Neural-network predictions for materials that may not exist (not calculations)

Calculations on R3c BiFeO3(11-20) on 6H SiC(10-10) with ML-r²SCAN+rVV10 (remark: this method failed a lab check) yield an interface separation energy of 3.5 J m⁻².

With ML-DFT (r2SCAN), we obtain for Ta4V25 intermetallic [I-43m] a direction-averaged coefficient of linear thermal expansion (CLTE) at room temperature of 7 ppm/K.

Calculations on Ba24Al2Ag6Au3N4 [P4mm] with ML-DFT (r2SCAN) (remark: without LO-TO splitting) yield a top zone-centre optical mode of 292 cm-1.

With ML-r²SCAN, with HSE06's ε∞, we obtain for Gd2W3S12 [P213] an ε(0) of 8.

With ML-r²SCAN, quasi-harmonic to first order, we obtain for In7Al intermetallic [Fm-3m] a direction-averaged linear expansion coefficient αL(300 K) computed with the r2SCAN functional of 26 ppm/K.

Calculations on two-layer HgAsS3 with ML-r²SCAN+rVV10 (remark: this method failed a lab check) yield a separation work of 0.30 J m⁻².

With ML-DFT (r2SCAN), we obtain for CaSc3O2N2 [Cmmm] a Drude plasma energy ħΩ_p of 4.2 eV.

Calculations on Zn3Sc on amorphous ZrO2 with ML-DFT (r2SCAN) (remark: a learned potential made the glass) yield an unrelaxed work of adhesion of 2.6 J m⁻².

With ML-DFT (r2SCAN), we obtain for Ru with P in solid solution (450 K) a Gibbs free energy of grain boundary segregation of -1.4 eV.

Calculations on non-crystalline boron silicon barium oxynitride (B0.48Si0.26Ba0.26O1.206N0.196) with ML-r²SCAN with HSE06's shift (remark: a learned potential made the glass; this method failed a lab check) yield an estimated optical gap E_opt from Tauc extrapolation of 5.5 eV.

Calculations on the PtTe2/1L BiOBr contact with ML-r²SCAN+rVV10 with HSE06 band edges (remark: this method failed a lab check) yield a φBn of -0.3 eV.

Calculations on non-crystalline silicon scandium oxynitride (Si0.63Sc0.37O1.581N0.156) with ML-DFT (r2SCAN) (remark: a learned potential made the glass) yield a ΔEf of -3.0 eV per atom.